Learned estimates of DFT results for materials that may not exist (not calculations):

Task: estimate the ML-r²SCAN+U result for MnInO(BO$_3$) (space group Pnma).
Answer: E$_f$ -2.27 eV atom⁻¹

Task: estimate the ML-DFT (r2SCAN) result for ThCo$_2$Si$_2$(1 0 1) surface (space group I4/mmm).
Answer: specific surface energy 2.04 J/m^2

Task: estimate the ML-DFT (r2SCAN) result for a neutral Lu vacancy in LuVO4 (space group I41/amd) (Lu-rich).
Answer: ΔE$_f$ 15.70 eV

Q: What does ML-DFT (r2SCAN) give for PdPtAl$_2$ (space group Fm$\bar{3}$m)?
A: The rigidity modulus is 48.3 GPa.

Task: estimate the ML-r²SCAN+rVV10 result for monoclinic GeAsPdPtSe2 (space group P21, no. 4).
Answer: predicted energy gap 0.00 eV

Q: What does ML-r²SCAN+U give for Ca$_4$Zr$_2$CrMo$_3$O$_{16}$ (space group P$\bar{1}$)?
A: The hole effective mass is 5.0 m_e.

Task: estimate the ML-DFT (r2SCAN) result for Y$_2$HfGe$_3$As$_8$O$_{27}$ (space group Imm2).
Answer: E$_f$ -1.92 eV atom⁻¹

Q: What does ML-DFT (r2SCAN) give for Sc$_3$Ga$_6$Mo$_3$WAu$_{27}$ (space group R3m)?
A: The predicted energy gap is 0.00 eV.

Q: What does ML-r²SCAN with HSE06's shift give for non-crystalline Sr$_{0.94}$Si$_{0.06}$O$_x$N$_y$ (N/(N+O) = 0.44) (remark: a learned potential made the glass; this method failed a lab check)?
A: The predicted Tauc band gap is 2.33 eV.

Q: What does ML-r²SCAN+rVV10 give for Cs2KRb4Na2P3 (space group P-1)?
A: The hole effective mass is 3.5 m_e.

Q: What does ML-r²SCAN+rVV10 give for Cmcm ZrSi2(021) on Fm-3m CoO(100) (remark: this method failed a lab check)?
A: The work of interfacial separation is 1.51 J/m^2.

Q: What does ML-DFT (r2SCAN) give for K$_2$MoO$_3$(SO$_3$) (space group Cmc2$_1$)?
A: The E$_f$ is -1.99 eV atom⁻¹.